All values below are estimates from a machine-learned model of what the named method would give, not calculations or measurements. Some random noise has been added.

What does surrogate r2SCAN+rVV10 give for the relaxed work of separation (impurity left on the energetically preferred surface) of Ru(0001) deposited over 0.20 ML of Si on δ-MoN-type MoN(10-10) (remark: this method has passed no lab check, and failed one on pairs that react)? 2.3 J/m².
Result for interstitial Hf where Sb meets Si(001) (remark: an idealized interface), surrogate r2SCAN level, interfacial segregation energy (energy at the preferred interface site, taking the semiconductor interior as zero): -1.4 eV.
Method: surrogate r2SCAN; property: minimum segregation energy (interface minus semiconductor interior, at the most favourable site); structure: an extra Ag atom between lattice sites at the Ge(001) face beneath a layer of amorphous TiO2 (remark: an idealized interface; a learned potential made the glass); value: about -1.8 eV.
The value we adopt for the surrogate HSE06 total cluster binding energy of a complex of one vacancy and two Sb and one As on adjoining lattice sites in Si (Fd-3m) (remark: all defects neutral) is 5.0 eV.
Entry for W(110) on NbO(110) (niobium monoxide structure) with O at 3/4 monolayer coverage where the two meet (remark: this method has passed no lab check, and failed one on pairs that react): surrogate r2SCAN+rVV10 relaxed separation energy per unit area = 2.1 J/m2.
For the first-neighbour pair formed by Sn substituting for Si and P substituting for Ge in SiGe, ordered as zinc blende (the real alloy is random), the surrogate HSE06 defect-pair binding energy (all species neutral, positive for attraction) is 0.59 eV.
Using surrogate HSE06, we find that the pair binding energy for Ca occupying one Si site with Y at a site normally held by Ge as its nearest neighbour in SiGe (F-43m) (remark: all defects neutral) is about 2.7 eV.
The surrogate r2SCAN relaxed work of adhesion for the Sn(100)/α-cristobalite-type SiO2(111) boundary decorated with 12.4 atoms of F per square nanometre (remark: not checked against measurements) is about 0.2 J/m2.
The value we adopt for the surrogate HSE06 neutral binding energy (referenced to the two isolated neutral defects, positive if pairing is favoured) of substitutional Re on the Al site immediately neighbouring the V_As defect in zinc-blende AlAs is 0.6 eV.
The surrogate r2SCAN+rVV10 number for the interfacial work of separation (both surfaces relaxed, impurity retained by the one that binds it more strongly) of the Ni(111)/bixbyite-type Y2O3(110) junction incorporating Cl at 8.8 atoms per nm² (remark: this method failed a lab check: a work of adhesion's change between two substrates) is 0.75 J/m².
Going by surrogate HSE06, the neutral binding energy (referenced to the two isolated neutral defects, positive if pairing is favoured) for the Pd_Ge substitutional defect next to Sb on a host lattice site in germanium should be 1.56 eV.
Note on the Ag(111)/Mo5Si3(101) (W5Si3 structure) junction incorporating 9.6 atoms of O per square nanometre (remark: not checked against measurements): work of separation (relaxed, with the impurity staying on whichever surface gives the lower energy) with surrogate r2SCAN is about 0.5 J/m².
Note on Re substituting for Si paired with an extra Li atom between lattice sites at nearest-neighbour distance in SiGe (F-43m): binding energy (cost of moving the two defects far apart, all species neutral) with surrogate HSE06 is about 1.64 eV.
For the neutral-pair binding energy (positive when the pair is more stable than its separate neutral parts) of the Mn interstitial taken up by an empty La lattice site in hexagonal La2O3, surrogate HSE06 yields 6.5 eV.
With the surrogate r2SCAN functional, the work of separation after relaxation for Ag(111) on N-ended ε-Fe2N-type Ta2N(11-21) with 2.9e14 atoms/cm² of H trapped beneath the film (remark: not checked against measurements) works out to 0.96 J/m2.
Question: For the nearest-neighbour configuration of an extra Pd atom between lattice sites and a single W interstitial in CeO2 (remark: all defects neutral), what is the pairwise binding energy in surrogate HSE06? Answer: 1.1 eV.
In this work, the pair binding energy (energy of the isolated neutral defects minus that of the neutral pair) for Ca on the Mo sublattice as a nearest neighbour of a vacant Mo site in monolayer MoS2 at the surrogate HSE06 level is about 0.88 eV.
